Properties predicted by machine learning for materials that may not exist (not calculations).

We ran ML-r²SCAN on K2Rb4As3P3O18 (space group P21/m, No. 11) (300 K) and found that its isotopically pure lattice thermal conductivity is 0.5 W/(m K).

When HfTaSi2As2 (space group P4mm) is calculated with ML-r²SCAN, the estimated band gap is 0.0 eV.

We ran ML-r2SCAN+rVV10 with HSE06 band edges on CaO(100) covered by ThGe(100) (remark: this method failed a lab check) and found that its electron barrier is 1.9 eV.

When MgSb35O36 (space group Pmmm, No. 47) is calculated with ML-r²SCAN, the estimated band gap is 0.0 eV.

We ran ML-r2SCAN+rVV10 with HSE06 band edges on LiZnN(110) on top of K2Se3(100) and found that its valence offset (film less substrate) is 0.7 eV.

When Ca2Ti7Se16 (space group P-4b2, No. 117) is calculated with ML-HSE, the static dielectric constant is 38.

We ran ML-r2SCAN+rVV10 on bilayer CoTe (remark: this method failed a lab check) and found that its work of separation is 0.37 J/m².

We ran ML-r2SCAN+rVV10 with HSE06 band edges on BiAlO3(11-20) on top of LuNiSb(110) and found that its valence offset (film less substrate) is -3.2 eV.